Machine-learning estimates for materials that may not exist:

Crystal; Space group; Case; Functional; Remark; Result
Hf1 Hg4 Sc2; #123; -; ML-GGA-PBEsol; -; G-modulus 35.0 GPa
Al2 F2 O4 Ti1; #62; -; ML-r²SCAN; -; static dielectric constant ε0 11.2
Ca; Im-3m; dilute Zr solute; ML-r²SCAN; -; solution energy relative to the elemental solute 1.13 eV
tetragonal Bi2OS2(001)/anti-Ruddlesden-Popper Ca4P2O(001) heterojunction; -; -; ML-r²SCAN+rVV10 with HSE06 band edges; -; valence band step from Ca4P2O to Bi2OS2 -0.52 eV
amorphous Ti62Al38 oxide; -; -; ML-r²SCAN with HSE06's shift; "a learned potential made the glass; this method failed a lab check"; predicted Tauc optical gap 4.12 eV
Sn1 Te3 Y4; #139; -; ML-r²SCAN+rVV10; -; G-modulus 36.6 GPa
Ca2 Cr1 Mg1 N4; #31; -; ML-r²SCAN; -; hole eff. mass 2.37 m_0
RuZn; P-6m2; (11-21) surface; ML-r²SCAN; -; WF 4.47 eV